Estimated by a model fitted to DFT

| compound | method | remark | ideal work of separation [J m-2] |
|---|---|---|---|
| RuAl(110) deposited on wurtzite-structured BeO(101̄0) | ML-estimated r2SCAN+rVV10 | this method failed a lab check: a work of adhesion's change between two substrates | 1.01 |
| L12 ThRh₃(100) on cubic Laves phase LuIr₂(100) | ML-estimated r2SCAN+rVV10 | - | 4.46 |
| cubic LaSn₃(100) on bct In(101) | ML-estimated r2SCAN+rVV10 | - | 1.27 |
| P-4m2 AlInP2(112) [zincblende (110)] on Fm-3m Li2Te(110) | ML-estimated r2SCAN+rVV10 | - | 0.47 |
| P63/mmc PtSb(10-10) on P63mc MoN(10-11) | ML-estimated r2SCAN+rVV10 | - | 1.81 |
| tetragonal HfH₂(112) on cubic Co₂MnSi(111) | ML-estimated r2SCAN+rVV10 | - | 3.5 |
| cubic Sc₃InN(110) on rhombohedral ScCl₃(0001) | ML-estimated r2SCAN+rVV10 | this method failed a lab check: work of separation | 0.77 |
| Ir(001) on ZnTiO3(0001) (ilmenite structure) | ML-estimated r2SCAN+rVV10 | this method failed a lab check: a work of adhesion's change between two substrates | 1.32 |